These calculated values have been blurred a little, so none is exact

- SiC [P63mc], interstitial Cr diffusion, 4H, charge +1, unpaired electrons: 1: approximate HSE06 (remark: If the spin changes on the way, to 3 unpaired electrons, the barrier in r2SCAN could be as low as 3.01 eV; If the spin changes on the way, to 3 unpaired electrons, the barrier in HSE06 could be as low as 3.01 eV; If the spin changes on the way, to 5 unpaired electrons, the barrier in r2SCAN in the smaller cell could be as low as 3.12 eV) hopping barrier for long-range diffusion (within the (0 0 1) plane) 2.71 eV
- zinc-blende ZnTe, +3 state of La interstitial: approximate HSE06 (remark: The r2SCAN search in the smaller supercell gave a path whose top lies 0.3 eV above this path's highest saddle in that same cell) energy barrier for diffusion (excluding formation) (in all three dimensions) 0.62 eV
- rhombohedral LiTaO3, Al_i^+3: approximate HSE06 migration barrier (within the (0 0 1) plane) 2.27 eV
- GeO2 [P42/mnm], Au_i^+3, rutile: approximate HSE06 migration barrier (along [0 0 1]) 0.42 eV
- zinc-blende InP, mobile interstitial Ru in charge state +1, unpaired electrons: 3: approximate r2SCAN (remark: The search reached its limit of time before it had tried every likely hop, so a lower path is likelier than usual) migration barrier (in all three dimensions) 1.12 eV
- MgO [Fm-3m], interstitial P diffusion, rock-salt, charge -1: approximate r2SCAN activation energy for migration (in all three dimensions) 1.18 eV
- bcc Ta, Ru substituting Ta and migrating via a Ta vacancy: approximate r2SCAN migration barrier (in all three dimensions) 2.34 eV
- AlN [P63mc], In hopping via vacancies, wurtzite, on Al's site, paired with a vacancy of Al, charge -3: approximate r2SCAN long-range migration barrier (within the (0 0 1) plane) 2.24 eV
- bulk 2H-WS2, diffusing F interstitials carrying total charge -1: approximate HSE06 (remark: r2SCAN's barrier changed by -0.12 eV from the smaller supercell to the larger, so it may not be converged in the cell's size) long-range migration barrier (within the (0 0 1) plane) 1.37 eV
- AlAs [F-43m], vanadium migration by the interstitial mechanism, zinc-blende, charge +2, unpaired electrons: 3: approximate HSE energy barrier for three-dimensional migration 2.22 eV
- BN, diffusing Si interstitials in the +2 charge state, zinc-blende: approximate r2SCAN diffusion barrier (in all three dimensions) 4.69 eV
- Si, Si-site Sb with an adjacent Si vacancy in the -1 charge state, diamond-cubic: approximate r2SCAN long-range migration barrier (in all three dimensions) 1.26 eV
- Al2O3 [C2/m], S migration by the interstitial mechanism, θ-phase, charge 0: approximate r2SCAN migration barrier (along [0 1 0]) 0.24 eV
- InGaZnO4 [P2/m], Mg(i), q = +2, ordered crystalline: approximate r2SCAN long-range migration barrier (along [0 1 0]) 1 eV
- Co [P63/mmc], Pd hopping via vacancies, hcp, on Co's site, paired with a vacancy of Co: approximate r2SCAN migration barrier (in all three dimensions) 0.99 eV
- ZrSiO4 [I41/amd], +2 state of Ca interstitial, zircon-type: approximate r2SCAN migration energy (along [0 0 1]) 0.21 eV
- Al, F atom at an interstitial site, fcc: approximate r2SCAN migration barrier (in all three dimensions) 0.7 eV
- GaN [P63mc], interstitially diffusing Hf in charge state +2, wurtzite: approximate r2SCAN (remark: In r2SCAN a form with the displaced host atom further from the guest, or the host further rearranged, lies up to 0.1 eV below the lowest compact form) migration barrier (within the (0 0 1) plane) 1.97 eV
- SnO2 [P42/mnm], interstitial Cu atom in the +2 charge state, rutile, unpaired electrons: 1: approximate r2SCAN migration barrier (along [0 0 1]) 0.11 eV
- bulk 2H-WSe2, 0 state of Ru interstitial, unpaired electrons: 2: approximate r2SCAN activation energy for migration (within the (0 0 1) plane) 0.68 eV
- bixbyite Sc2O3, Co interstitial in charge state +1, unpaired electrons: 2: approximate HSE06 hopping barrier for long-range diffusion (in all three dimensions) 1.1 eV
- SiGe [F-43m], interstitial C, q = 0, ordered zinc-blende: approximate HSE06 migration barrier (in all three dimensions) 0.52 eV
- La2O3, mobile interstitial Si in the +4 charge state, hexagonal: approximate r2SCAN (remark: The lowest form's or the saddle's largest moves, in the smaller cell and then in HSE06, add up to over 0.8 Å, so HSE06's value is less sure) migration barrier (within the (0 0 1) plane) 2.11 eV
- zinc-blende CdTe, diffusing Cr interstitials in the +1 charge state, unpaired electrons: 5: approximate HSE06 (remark: The lowest form's or the saddle's largest moves, in the smaller cell and then in HSE06, add up to over 0.8 Å, so HSE06's value is less sure) rate-limiting migration barrier (in all three dimensions) 0.01 eV